InTiMnF6 in P-1; ML-hybrid DFT (HSE06); predicted bandgap energy: 2.91 eV
GdTaO4 in P21/c; ML-DFT (r2SCAN); predicted bandgap energy: 4.00 eV
BaZnCl2F2 in Cmc2_1; ML-DFT (r2SCAN); shear modulus G: 16.2 GPa
melt-quenched amorphous Hf0.79Al0.21O1.05N0.56; ML-r²SCAN with HSE06's shift (remark: a learned potential made the glass; this method failed a lab check); predicted band gap energy by the Tauc method: 3.66 eV
KHg2I in Cmcm; ML-HSE06 with spin-orbit coupling; predicted bandgap energy: 0.14 eV
double-layer CaOsBr6; ML-r²SCAN+rVV10 (remark: this method failed a lab check); W_sep: 0.215 J m-2
InAl2Te3 in C2/m, neutral Te vacancy, Te-rich; ML-r²SCAN+rVV10; defect formation enthalpy ΔH_f: 2.39 eV
TiNb3C4 in Pm-3m, (221) slab; ML-DFT (r2SCAN); surface energy γ: 2.56 J m-2
a-Fe56Co32P12 (at.%); ML-DFT (r2SCAN) (remark: a learned potential made the glass); density: 7.70 g/cc
Sc2TiTeN in C2/m; ML-DFT (PBEsol); predicted bandgap energy: 0.00 eV
YCu2SbS2O2 in P-1, (010) slab, from the bulk band edges; ML-hybrid DFT (HSE06); valence band maximum below the vacuum level: 5.40 eV
Ba5Sr2Cu4B6Ru6 in P2_1/m; ML-PBEsol with spin–orbit coupling; resistivity ρ at 300 K: 66 micro-ohm cm
Hg0.1875Zn0.8125S0.125Te0.875/Hg0.375Cd0.5625Mg0.0625S0.375Se0.375Te0.25 on InAs0.625P0.375(001); ML-HSE06 with spin–orbit coupling (remark: this method failed a lab check); barrier height for holes going from Hg0.1875Zn0.8125S0.125Te0.875 to Hg0.375Cd0.5625Mg0.0625S0.375Se0.375Te0.25: 0.42 eV
Sc2S3 in Im-3m, (211) slab, from the bulk band edges; ML-hybrid DFT (HSE06); valence band maximum below the vacuum level: 6.25 eV
InP/InAs1−xPx (x = 0.25) interface, pseudomorphic on GaAs(001); ML-HSE06 with spin–orbit coupling (remark: this method failed a lab check); barrier height for holes going from InP to InAs0.75P0.25: -0.50 eV
Na3HgF6 in R3; ML-DFT (r2SCAN); predicted bandgap energy: 0.23 eV
YAlxIn1−xO3 (x = 0.25)/BiScO3 interface, pseudomorphic on LSAT(001); an ML model of a dielectric-dependent hybrid with spin–orbit coupling (remark: this method failed a lab check); barrier height for electrons going from YAl0.25In0.75O3 to BiScO3: -1.05 eV
LaAm4N5 in I4/m, (231) surface; ML-DFT (r2SCAN); workfunction: 2.67 eV
a-Fe84Ni5B11 (at.%); ML-DFT (r2SCAN) (remark: a learned potential made the glass); density: 7.54 g/cc
Ag2CdSiTe4 in Pmn2_1; ML-DFT (r2SCAN); ion-clamped dielectric constant (r²SCAN): 8.8
Tb3GaC in Pm-3m, (310) slab; ML-DFT (r2SCAN); surface energy γ: 1.35 J m-2
In0.3125Ga0.6875As0.3125Sb0.6875/InAs0.9375Sb0.0625 on AlSb(001); ML-HSE06 with spin–orbit coupling (remark: this method failed a lab check); barrier height for holes going from In0.3125Ga0.6875As0.3125Sb0.6875 to InAs0.9375Sb0.0625: 0.40 eV
InAs0.9375Sb0.0625/Al0.25Ga0.75As0.125Sb0.875 on InP(001); ML-HSE06 with spin–orbit coupling (remark: this method failed a lab check); barrier height for electrons going from InAs0.9375Sb0.0625 to Al0.25Ga0.75As0.125Sb0.875: 1.11 eV
RuAl(110) deposited on IrSi(010) (MnP structure); ML-r²SCAN+rVV10 (remark: this method failed a lab check); ideal work of separation: 4.19 J m-2